Properties predicted by machine learning for possibly hypothetical materials:

Q: What does ML-r²SCAN+rVV10 with HSE06 band edges give for α-Al(111) on thortveitite-type Lu2Si2O7(110) (remark: this method failed a lab check)?
A: The n-SBH is 1.57 eV.

Q: What does ML-r²SCAN+rVV10 with HSE06 band edges give for bcc Nb(111) on orthorhombic BaB2Se6(001) (remark: this method failed a lab check)?
A: The n-SBH is 1.17 eV.

Task: estimate the ML-r²SCAN+rVV10 with HSE06 band edges result for bcc V(110) on β-Ba2TiO4(10-1) (remark: this method failed a lab check).
Answer: n-SBH 1.24 eV

Q: What does ML-r²SCAN+rVV10 with HSE06 band edges give for cubic ScAs(100) on hexagonal AlN(10-10) (remark: this method failed a lab check)?
A: The n-SBH is 2.81 eV.

Q: What does ML-r²SCAN+rVV10 with HSE06 band edges give for cubic Nb3Pt(111) on cubic AlAs(110) (remark: this method failed a lab check)?
A: The n-SBH is 0.83 eV.

Q: What does ML-r²SCAN+rVV10 with HSE06 band edges give for rock-salt ThP(100) on cubic CdF2(110) (remark: this method failed a lab check)?
A: The n-SBH is 0.00 eV.

Task: estimate the ML-r²SCAN+rVV10 with HSE06 band edges result for cubic NiAl(110) on cubic PbS(100) (remark: this method failed a lab check).
Answer: n-SBH -0.10 eV

Q: What does ML-r²SCAN+rVV10 with HSE06 band edges give for I41md NbAs(103) on R-3m LaCuO2(01-12) (remark: this method failed a lab check)?
A: The n-SBH is 1.81 eV.